Machine-learning estimates, not calculations

Within ML-predicted HSE06, a complex of Ba occupying one Ga site and Nb occupying one Ga site at nearest-neighbour separation in wurtzite GaN is found to have a binding energy with the Fermi level at the valence band's top of -0.03 eV.
The Lu-on-Hf substitution directly beside one P atom in place of a host O atom in monoclinic HfO2 in P21/c was studied in ML-HSE06, where its complex binding energy for total charge 0 equals 0.46 eV.
Within ML-predicted HSE06, a Sb_Si substitution paired with the C vacancy in 3C-SiC is found to have a neutral binding energy of 2.09 eV.